# Neural-network predictions for materials that may not exist (not calculations)

ML-r2SCAN meta-GGA predicts that zirconium strontium gold boride (Zr<sub>2</sub>SrAuB) (space group P4/mmm) has a longitudinal speed of sound of 4.6 km/s. ML-r2SCAN meta-GGA predicts that C1 Cu2 F1 (space group P2/m) has a longitudinal speed of sound of 4.6 km/s. ML-r2SCAN meta-GGA predicts that the Ta-Zr-Pd compound Ta<sub>4</sub>Zr<sub>3</sub>Pd (space group Pmmm) has a longitudinal speed of sound of 4.2 km/s. ML-r2SCAN meta-GGA predicts that Al10 Be1 Ge1 O24 W3 (space group P-1) has a longitudinal speed of sound of 8.3 km/s. ML-r2SCAN meta-GGA gives the Sr-Al-Ag compound Sr<sub>3</sub>Al<sub>3</sub>Ag<sub>2</sub> (space group P-62m) a longitudinal speed of sound of 3.8 km/s. ML-r2SCAN meta-GGA gives Hf8 K3 N10 Ta2 Zr3 (space group C2/m) a longitudinal speed of sound of 4.7 km/s. ML-r2SCAN meta-GGA predicts that barium tantalum rhodium nitride (BaTaRhN<sub>2</sub>) (space group C2/m) has a longitudinal speed of sound of 4.2 km/s. ML-r2SCAN meta-GGA predicts that hafnium nickel silicide (HfNi<sub>3</sub>Si<sub>2</sub>) (space group C2/m) has a longitudinal speed of sound of 6.0 km/s. ML-r2SCAN meta-GGA predicts that strontium indium tungsten oxide (Sr<sub>2</sub>InWO<sub>6</sub>) (space group C2/m) has a longitudinal speed of sound of 5.8 km/s. ML-r2SCAN meta-GGA gives the Fe-Ir-Pd compound FeIrPd<sub>2</sub> (space group I4/mmm) a longitudinal speed of sound of 5.0 km/s. ML-r2SCAN meta-GGA predicts that the Cr-Mn-Pd compound CrMn<sub>2</sub>Pd (space group I4/mmm) has a longitudinal speed of sound of 5.0 km/s. ML-r2SCAN+rVV10 gives calcium vanadium nitride (Ca<sub>5</sub>VN<sub>5</sub>) (space group C2/m) a longitudinal speed of sound of 6.9 km/s. ML-r2SCAN meta-GGA gives Sr2Ir4AlGe3 (space group P-4m2) a longitudinal speed of sound of 4.4 km/s. ML-r2SCAN meta-GGA gives the Y-Pd-Zn compound Y<sub>3</sub>Pd<sub>4</sub>Zn<sub>7</sub> (space group C2/m) a longitudinal speed of sound of 4.2 km/s. ML-r2SCAN meta-GGA predicts that strontium aluminum silicide (SrAl<sub>2</sub>Si<sub>2</sub>) (space group I4/mmm) has a longitudinal speed of sound of 5.7 km/s. ML-r2SCAN meta-GGA predicts that the Ca-In compound Ca<sub>2</sub>In (space group P6<sub>3</sub>/mmc) has a longitudinal speed of sound of 3.9 km/s. ML-r2SCAN meta-GGA predicts that MgIrGa4Pt (space group P4/mmm) has a longitudinal speed of sound of 4.0 km/s. ML-r2SCAN meta-GGA gives neptunium sulfide (NpS) (space group Fm-3m) a longitudinal speed of sound of 4.1 km/s. ML-r2SCAN meta-GGA gives C2 Ge2 Ni3 Zr1 (space group P3m1) a longitudinal speed of sound of 6.1 km/s. ML-r2SCAN+rVV10 gives francium magnesium telluride (Fr<sub>2</sub>MgTe<sub>2</sub>) (space group Ibam) a longitudinal speed of sound of 2.1 km/s. ML-r2SCAN+U gives Cs3NiF7 (space group P4/mbm) a longitudinal speed of sound of 3.0 km/s. ML-r2SCAN meta-GGA predicts that cubic AgNd2Te4 (space group Fd-3m) has a longitudinal speed of sound of 3.0 km/s. ML-r2SCAN meta-GGA gives the La-Zn-In-Fe compound La<sub>4</sub>Zn<sub>3</sub>In<sub>3</sub>Fe<sub>6</sub> (space group P-4m2) a longitudinal speed of sound of 3.9 km/s. ML-r2SCAN+rVV10 predicts that molybdenum palladium lead oxide (Mo<sub>10</sub>Pd<sub>3</sub>Pb<sub>2</sub>O<sub>40</sub>) (space group P4/nbm) has a longitudinal speed of sound of 4.4 km/s. ML-r2SCAN meta-GGA gives YPdCuSi2 (space group P4/nmm) a longitudinal speed of sound of 5.7 km/s. ML-r2SCAN meta-GGA predicts that the Ca-Ni-Sn compound Ca<sub>3</sub>Ni<sub>4</sub>Sn<sub>4</sub> (space group I-43m) has a longitudinal speed of sound of 4.4 km/s. ML-r2SCAN meta-GGA predicts that the Pu-Co-Al compound PuCoAl (space group P-62m) has a longitudinal speed of sound of 3.8 km/s. ML-r2SCAN+rVV10 predicts that Ba1 O4 Sb2 (space group C2/m) has a longitudinal speed of sound of 2.9 km/s. ML-r2SCAN meta-GGA gives PtSn11O24 (space group I-4) a longitudinal speed of sound of 6.5 km/s. ML-r2SCAN meta-GGA predicts that the Zr-Ru-Zn compound Zr<sub>2</sub>RuZn<sub>3</sub> (space group R-3m) has a longitudinal speed of sound of 5.3 km/s. ML-r2SCAN meta-GGA predicts that Cd3 Ge5 N10 Ni2 (space group I-42d) has a longitudinal speed of sound of 6.5 km/s. ML-r2SCAN meta-GGA gives scandium hafnium oxide (Sc<sub>2</sub>Hf<sub>2</sub>O<sub>7</sub>) (space group C2/m) a longitudinal speed of sound of 5.8 km/s.